These calculated values have been blurred a little, so none is exact

monoclinic HfO2 (space group P21/c), Lu on Hf's site next to interstitial Li by approximate HSE06 -> (+1/0) level measured from the valence band maximum 0.7 eV
Si2N2O (space group Cmc21), H interstitial as a nearest neighbour of O on the N sublattice by approximate HSE06 (remark: the host may rearrange around O_N–H_i(-2)) -> 0/-2 level relative to the VBM 5.88 eV
θ-Al2O3, F substituting for O paired with a H interstitial by approximate HSE06 -> thermodynamic charge transition level (+2/0) from the valence band 3.68 eV
wurtzite GaN, nearest-neighbor pair of an O atom occupying a N site and As at a N site by approximate HSE06 -> energy of the +2/+1 transition above the valence band top 0.31 eV
2H-MoS2, complex of an empty Mo lattice site and substitutional P on the S site at nearest-neighbour separation by approximate HSE06 (remark: P_S–v_Mo(0) can rearrange into a lower defect; P_S–v_Mo(-1) can rearrange into a lower defect; P_S–v_Mo can rearrange into a lower defect) -> transition level above valence band (0/-1) 0.64 eV
silicon, tin substituting for silicon beside selenium replacing a silicon atom by approximate HSE06 -> transition level above valence band (+1/0) 0.97 eV
cassiterite (SnO2), Ga_Sn substitutional defect immediately neighbouring F on the O sublattice by approximate HSE06 -> +1/0 level relative to the VBM 0.43 eV